A fitted model's guesses for materials that may not exist

With ML-r2SCAN meta-GGA, we obtain for Cu2Zn2O3 (Pmn21) a predicted band gap of 0.00 eV.
Calculations on amorphous Si47Al27Sr21Ti5 oxide with an ML model of a learned potential yield a density of 2.91 g/cm³.
Calculations on a-MgO–SiO₂–Al₂O₃ (45.9 mol% MgO, 44.8 mol% SiO₂, 9.3 mol% Al₂O₃) with ML-r2SCAN meta-GGA (remark: a learned potential made the glass) yield a predicted gap with tail states of 4.22 eV.
With an ML model of the study of adsorption in HSE06 (starting from r2SCAN's structures), we obtain for the (111) surface of Ba2Ag4AuZn3 (P-4m2) an adsorption energy of OH by HSE06 of -0.93 eV.
Calculations on Te on In's site in YInTe3 (Cmc21) with ML-r2SCAN+rVV10 with HSE06 band edges (remark: further charges may be stable) yield a transition level above valence band (+1/0) of 0.48 eV.
With ML-r2SCAN+rVV10, we obtain for a (0001) slab of Sc-Co compound ScCo₃ (No. 194) a surface energy of 2.32 J/m2.
With ML-r2SCAN+rVV10, we obtain for AsS₃ (No. 1) a mean lattice thermal conductivity with one isotope of each element at 300 K by the Boltzmann equation in r2SCAN of 1.05 W/(m K).
Calculations on Fm-3m Cu(111) on R-3m Bi2Se3(0001) with ML-r2SCAN+rVV10 with HSE06 band edges (remark: this method failed a lab check) yield an electron barrier of -0.87 eV.
Calculations on In in dilute solid solution in Nb (No. 229) with ML-r2SCAN meta-GGA yield a heat of solution from its element of -0.33 eV.
Calculations on Ba2CuTe3 (P-4m2) with ML-r2SCAN meta-GGA yield an energy of formation of -1.34 eV/atom.
With ML-r2SCAN meta-GGA, we obtain for the Zn-Y-Sn compound ZnY₃Sn₄ (No. 166) a plasma frequency of 3.80 eV.
Calculations on ErSb₂As₃ (No. 38) with ML-r2SCAN+rVV10 yield an energy of formation of -0.52 eV/atom.
With ML-r2SCAN meta-GGA, we obtain for Ag3Ru on amorphous HfO2 (remark: a learned potential made the glass) a unrelaxed work of separation of 0.60 J/m².
With ML-r2SCAN meta-GGA, we obtain for Mn in dilute solid solution in Ir (No. 225) a heat of solution from its element of -0.92 eV.
Calculations on amorphous Al56B44 oxynitride with 34% N with ML-r2SCAN+rVV10 (remark: a learned potential made the glass) yield a formation energy of -2.26 eV/atom.
Calculations on amorphous Zr41Hf33Al26 oxynitride with 31% N with ML-r2SCAN+rVV10 (remark: a learned potential made the glass) yield a formation energy of -2.92 eV/atom.